SrMnCl4 (space group P2/c, monoclinic) | ML-r2SCAN+U+rVV10 | predicted bandgap: 4.7 eV
Ca6Lu6Te4S7 (space group R-3m) | ML-r2SCAN+rVV10 | predicted bandgap: 0.0 eV
Nb2C (space group Pnnm) | ML-r²SCAN | predicted bandgap: 0.0 eV
Ac8Al16Cd7Au (space group Pnma, orthorhombic) | ML-r²SCAN | predicted bandgap: 0.0 eV
Li3FeCuH6 (space group R-3m, rhombohedral) | ML-r²SCAN | predicted bandgap: 1.4 eV
Ge2Te4As4PdPt (space group Amm2, orthorhombic) | ML-r²SCAN | predicted bandgap: 0.0 eV
Ba12MgInAgTe6Se9 (space group P-4) | ML-r2SCAN+rVV10 | predicted bandgap: 1.8 eV
YMg6MnBe3Cu10 (space group Amm2, orthorhombic) | ML-r²SCAN | predicted bandgap: 0.0 eV
YRhGa3 (space group I4/mcm, tetragonal) | ML-r²SCAN | predicted bandgap: 0.0 eV
Nb2RhS (space group P21/m, monoclinic) | ML-r²SCAN | predicted bandgap: 0.0 eV
MgGa2SnN4 (space group I-42m, tetragonal) | ML-r²SCAN | predicted bandgap: 1.7 eV
Zn16PbGe7V8P32 (space group P-4, tetragonal) | ML-r2SCANh | predicted bandgap: 0.7 eV